Machine-learning estimates, not calculations

- rocksalt magnesia, Mnᵢ-Ca_Mg pair: surrogate HSE06 binding energy of the complex for neutral pair from neutral constituents (energy cost of separating the pair) 0.18 eV